Surrogate-model predictions

According to estimated r2SCAN+rVV10, P-4m2 InGaP2(100) [zincblende (110)] on Pbam Bi2Al4O9(010) has a work of separation of 0.5 J/m².
According to estimated r2SCAN+rVV10, WB2(10-12) (P63/mmc)/MgO(100) (Fm-3m) (remark: this method failed a lab check: work of separation) has a work of separation of 1.51 J/m².
According to estimated r2SCAN+rVV10, ScAlCO(10-11) (R-3m)/In2Ge2O7(010) (C2/m) has a work of separation of 2.44 J/m².
At the estimated r2SCAN+rVV10 level, Fm-3m Ag(110) on Pm-3n V3Sn(100) shows a work of separation of 2.54 J/m².
At the estimated r2SCAN+rVV10 level, Mg2Sn(111) (Fm-3m)/CsN3(110) (I4/mcm) shows a work of separation of 0.26 J/m².
At the estimated r2SCAN+rVV10 level, Sn(101) (I41/amd)/HfH2(101) (I4/mmm) shows a work of separation of 1.84 J/m².
At the estimated r2SCAN+rVV10 level, NiS(10-11) (R3m)/GdTaO4(010) (P2/c) (remark: this method failed a lab check: work of separation) shows a work of separation of 0.52 J/m².
According to estimated r2SCAN+rVV10, P63/mcm Ta5N6(0001) on P6/mmm ZrB2(10-11) has a work of separation of 3.14 J/m².
At the estimated r2SCAN+rVV10 level, CaSnO3(01-12) (R-3)/LiO(0001) (P63/mmc) shows a work of separation of 1.18 J/m².
At the estimated r2SCAN+rVV10 level, C(0001) (P63/mmc)/KSnAs(10-10) (P63mc) (remark: this method failed a lab check: work of separation) shows a work of separation of 0.34 J/m².
According to estimated r2SCAN+rVV10, PaIr3(110) (Pm-3m)/LaInO3(001) (Pnma) (remark: this method failed a lab check: work of separation) has a work of separation of 3.01 J/m².
At the estimated r2SCAN+rVV10 level, Pm-3m LaSn3(111) on I41/a BaMoO4(101) (remark: this method failed a lab check: work of separation) shows a work of separation of 0.58 J/m².